Surrogate-model predictions

1. Fm-3m Pb(110)/I-42d CuAlS2(110) interface: estimated r²SCAN+rVV10 (remark: this method failed a lab check: work of separation) W_sep 0.53 J m⁻²
2. Pnma BaCO3(100) on P63/mmc LiO(0001): estimated r²SCAN+rVV10 W_sep 0.59 J m⁻²